Surrogate-model predictions

At the ML-estimated hybrid DFT (HSE06) level, a fluorine atom occupying an oxygen lattice site paired with manganese at an interstitial site in B4 ZnO (remark: shallow levels aren't counted) shows a transition level above valence band (+2/+1) of 1.51 eV.
At the ML-estimated hybrid DFT (HSE06) level, beryllium at an interstitial site paired with fluorine at an interstitial site in ferroelectric orthorhombic HfO₂ (remark: shallow levels aren't counted) shows a transition level above valence band (+2/+1) of 0.71 eV.
At the ML-hybrid DFT (HSE06) level, a tantalum atom occupying a gallium lattice site paired with manganese at an interstitial site in zincblende GaP (remark: shallow levels aren't counted) shows a transition level above valence band (0/-1) of 1.98 eV.
At the ML-hybrid DFT (HSE06) level, a rhenium atom occupying an aluminum lattice site paired with an yttrium atom occupying an aluminum lattice site in 2H-AlN (remark: shallow levels aren't counted) shows a transition level above valence band (+2/+1) of 2.15 eV.